Approximate values: calculated results with some random noise added.

For a system consisting of the O–Al complex (O(i)–Al(Ge)) in diamond-cubic germanium, the approximate HSE06 complex binding energy for neutral defects (positive = bound) is 0.70 eV.
With the approximate r²SCAN functional, the metastable trap level Et − Ev (+1/0) for the Te–Si complex (Te(As)–Si(Ga)) in zincblende gallium arsenide works out to 0.10 eV.
For the P_Si defect coordinated to 2 Pt and 2 Si at site 1 in plane 1 of Si/a-Pt0.50Si0.50 junction sample 2, approximate HSE06 with spin–orbit coupling gives the electron injection barrier shift as about -0.01 eV.
Q: What is the approximate r²SCAN energy barrier for three-dimensional migration for Ta diffusing interstitially in cubic SiGe (F-43m, no. 216, ordered zinc-blende, net charge 0, unpaired electrons: 1) (remark: If the spin changes on the way, to 3 unpaired electrons, the barrier in r2SCAN could be as low as 2.05 eV; If the spin changes on the way, to 3 unpaired electrons, the barrier in HSE06 could be as low as 2.01 eV)? A: about 2.35 eV.
Approximate HSE06 E_seg (relative to bulk Si0.5Ge0.5) for nitrogen occupying Ge or Si lattice sites at the interface of Si0.5Ge0.5 on (001)-oriented silicon (1.69 x 10^14 cm^-2) (remark: another sort of site lies lower; the alloy is an ordered stand-in): -0.32 eV.
Note that the approximate r²SCAN E_seg (relative to bulk AlN) for Al- or Ga-site Mg at the AlN-on-GaN(0001) interface (2.85 x 10^14 cm^-2) is -0.26 eV.
System: a bilayer with HfS2 on top of SnSe (remark: unreliable, as it has next to no gap; this method failed a lab check: barrier for holes); functional: approximate r2SCAN+rVV10 with HSE06 band edges; valence-band edge of the bottom layer above that of the top layer: 1.8 eV.
The approximate r²SCAN value of the energy for Ga-site substitution in the GaAs interior with respect to the main interfacial site for Al- or Ga-site In at the Al0.25Ga0.75As-on-GaAs(001) interface (1.56 x 10^14 cm^-2) is about -0.01 eV.
Estimated Schottky barrier height for holes for hexagonal Zr(10-10) on orthorhombic GeAsSe(001) (remark: this method failed a lab check: a barrier's change between two metals on one substrate) (approximate r2SCAN+rVV10 with HSE06 band edges): 0.92 eV.
